Approximate values: calculated results with some random noise added.

Method: approximate r2SCAN+rVV10 with HSE06 band edges; property: hole barrier from the lower sheet into the upper; structure: a W0.75Mo0.25S2/PtSSe van der Waals heterostructure (remark: this method failed a lab check: barrier for holes); value: about -0.37 eV.
For reference, the approximate HSE binding energy (positive if they attract) (between neutral defects) for F on O's site next to Hf on Al's site in alpha-Al2O3 (R-3c) is 1.8 eV.
Within approximate r²SCAN, the transition level above valence band (-2/-4) for the complex formed by a Mg-on-Ti substitution and a Mg-on-Ti substitution in tetragonal SrTiO3 (remark: sensitive to the host's soft mode; the perfect host can distort, which the reference lacks; the host may rearrange around Mg_Ti–Mg_Ti(-2)) comes to 0.4 eV.
Within the approximate r²SCAN approximation, the migration barrier (within the (0 0 1) plane) for Cu hopping between interstitial positions in bulk 2H-WSe2 (q = +1) takes the value 0.5 eV.
Method: approximate r²SCAN; property: segregation energy (from the interior of GaP); structure: Na as an interstitial at the interface of GaP on Si(001) (1.69×10¹⁴ per cm²); value: -0.19 eV.
Our approximate r2SCAN+rVV10 with HSE06 band edges estimate of the valence offset (film less substrate) for Pm-3m SrTiO3(100) on P63/mmc SrCuAs(10-10) is -3.6 eV.
Using approximate HSE, we find that the binding energy (positive if they attract) (between neutral defects) for La on Zr's site next to Y on Hf's site in HfZrO4 (Pc, an ordered alloy) is about 0.66 eV.
Checked the approximate r2SCAN+rVV10 with HSE06 band edges electron barrier from the lower sheet into the upper for a BiOBr/In2Se3-oct van der Waals heterostructure and got about 0.4 eV.
Property: transition level above valence band (0/-1); system: the complex formed by a Zn-site vacancy and an In-on-Zn substitution in ZnO; approximate PBE0 value: 1.40 eV.
Density functional theory with approximate PBE0 puts the transition level above valence band (+2/0) for the complex formed by a F-on-O substitution and an Al-on-Mg substitution in MgO at about 6.30 eV.
Density functional theory with approximate r2SCAN+rVV10 with HSE06 band edges puts the hole barrier for ZrS2(0001) (P-3m1) with a PtTe(0001) (R-3m) overlayer (remark: this method failed a lab check: a barrier's change between two metals on one substrate) at about 1.29 eV.
The energy relative to the main interface site (in place of Si, in the interior of Si0.75Ge0.25) for B substituting for Ge or Si at the Si/Si0.75Ge0.25(001) interface (1.66×10¹⁴ atoms/cm²) (remark: the alloy is an ordered stand-in), according to approximate r²SCAN, is about 0.0 eV.
[approximate HSE] The binding energy (positive if they attract) (between neutral defects) for C on O's site next to Ge on Ga's site in β-Ga2O3 (C2/m) is about 1.49 eV.
